Values estimated by a neural network for materials that may not exist (not calculations):

With ML-r2SCAN, we obtain for Hf2Al3GaPd7 (P4/mmm) an optical absorption per unit volume of a small spherical particle in water between 700 and 1350 nm of 6.75 μm²/μm³.
With ML-r2SCAN+rVV10 with HSE06 band edges, we obtain for As on Se's site in Sb2Se3 (C2/m) (in the growth that favours it most) (remark: further charges may be stable) a charge-state +1 formation energy (EF at the VB maximum) of 0.87 eV.
With ML-r2SCAN+U shifted to the HSE06 gap, we obtain for FeMn3B8O24 (P2) a Δn (long-wavelength limit) of 0.161.
Calculations on ZnSrF4 (P21/c) with ML-r2SCAN yield an electron polaron effective mass of 1.65 mₑ.